Estimated by a model fitted to DFT

2H-MoS2 (space group P63/mmc), vacancy of S next to interstitial Cu / estimated HSE06 / pairing energy (Fermi level at the conduction band minimum, isolated defects minus complex): 1.75 eV
InGaZnO4 (indium gallium zinc oxide) (space group P2/m, monoclinic), Mg_In–Sn_In complex, compositionally ordered alloy / surrogate HSE06 / pairing energy (neutral defects, isolated defects minus complex): 2.86 eV
low quartz (SiO2), B_Si–I_O complex / surrogate HSE06 (remark: shallow levels aren't counted) / (0/+) donor level above the valence band: 2.16 eV
α-quartz GeO2 (space group P3_121, trigonal), Cd_Ge–F_i complex / estimated HSE06 (remark: shallow levels aren't counted) / (2-/-) double acceptor level above the valence band: 2.81 eV
Si, fluorine in an interstitial position paired with vanadium in an interstitial position / surrogate HSE06 / pairing energy (neutral defects, isolated defects minus complex): 1.82 eV
CdTe (cadmium telluride), Fe_Cd–Li_i complex / surrogate HSE06 / pairing energy (neutral defects, isolated defects minus complex): 0.11 eV
rhombohedral LaAlO3, Sc_La–H_i complex / estimated HSE06 / pairing energy (Fermi level at the valence band maximum, isolated defects minus complex): 0.28 eV
α-Al2O3 (space group R-3c, rhombohedral), Be_Al–N_O complex / estimated HSE06 / pairing energy (Be_Al⁺ + N_O³⁺ → (Be_Al–N_O)⁴⁺, isolated defects minus complex): 2.56 eV